Machine-learning estimates for materials that may not exist (not first-principles results).

- Ba$_{2}$Sr$_{6}$Ti$_{8}$AlCo$_{3}$ (Immm): ML-DFT-r2SCAN imaginary part of the dielectric constant due to interband transitions at 3 eV 10.1
- Rb$_{2}$CuBr$_{4}$ (P4$_{2}$/mmc): ML-r²SCAN+rVV10 shifted to the HSE06 gap estimated E$_{onset}$ − E$_{g}$ 0.097 eV
- O$_{3}$H$_{8}$N$_{2}$F$_{2}$ (P2$_{1}$/c): ML-r²SCAN+rVV10 shifted to the HSE06 gap Abbe number V$_{d}$ 79
- NaLi$_{2}$NpCl$_{8}$ (P-1): ML-r²SCAN+rVV10 energy separation to the next valence band of the same spin 0.208 eV
- amorphous Se18Te82: ML-r²SCAN+rVV10 (remark: a learned potential made the glass) average number of nearest neighbors per atom 2.3
- NiGaO$_{3}$ (P-1), evaluated at temperature T = 300 K: ML-r²SCAN+U median phonon MFP for thermal transport 59 nm
- PrPaC$_{2}$ (R-3m): ML-DFT-r2SCAN Young's modulus of elasticity 183 GPa
- C$_{17}$F$_{16}$N$_{4}$S (P-1): ML-DFT-r2SCAN r2SCAN band gap without spin-orbit coupling 2.27 eV
- CuCoAuSe$_{3}$ (P-3m1): ML-r²SCAN+rVV10 magnetic moment per atom 0.001 μB per atom
- Y$_{6}$SnSi$_{2}$Se$_{3}$ (P-1): ML-r²SCAN+rVV10 imaginary part of the relative permittivity at 633 nm 10.9
- Bi$_{2}$Ge$_{2}$O$_{7}$ (Fdd2): ML-DFT-r2SCAN magnetic moment per atom 0.000 μB per atom
- Y2NpS5 (Pnma): ML-r²SCAN+rVV10 shifted to the HSE06 gap photon energy at which the direct absorption coefficient reaches 1 μm⁻¹ 1.99 eV
- AgNb$_{2}$PS$_{10}$ (C2/c): ML-r²SCAN+rVV10 shifted to the HSE06 gap absorption coefficient at 589 nm from direct transitions 0.1 per μm
- NbWC (P3m1): ML-DFT-r2SCAN reflectivity for light of wavelength 650 nm 53.3 %
- Ni$_{3}$OH$_{11}$ (P-1): ML-r²SCAN+U+rVV10 energy separation to the next valence band of the same spin 0.170 eV
- Zr$_{4}$S$_{3}$ (C2/m): ML-DFT-r2SCAN −ε′/ε″ (633 nm) 0.09
- Mg$_{2}$CdHgTe$_{4}$ (P2$_{1}$), lithium-on-mercury substitution (LiHg): ML-r²SCAN, against HSE06's band edges distance of the deepest charge transition level from the closer band edge 0.299 eV
- Mg2Au2P (P4/mbm): ML-DFT-r2SCAN lowest plasmon frequency 11.6 eV
- YCrAsO$_{6}$ (Pc), (010) surface: ML-DFT-r2SCAN estimated surface bandgap E$_{g}$ 0.47 eV
- Mg$_{6}$PtAg (R-3m): ML-DFT-r2SCAN imaginary part of the dielectric constant due to interband transitions at 3 eV 7.59
- Rb$_{2}$PdS$_{2}$ (Cmc2$_{1}$): ML-DFT-r2SCAN largest ω$_{LO}$ among the polar modes 333 1/cm
- ordered ZrMg$_{0.2}$Zn$_{0.8}$ (P4/mmm): ML-DFT-r2SCAN daylight transmission at 10 nm thickness 18.3 %
- Ca$_{2}$Cu$_{5}$Ga$_{5}$ (C2/m): ML-DFT-r2SCAN elastic stiffness constant C$_{66}$ 44.5 GPa
- SrCo$_{6}$Al$_{5}$ (Immm): ML-DFT-r2SCAN modulus of hydrostatic compression 98 GPa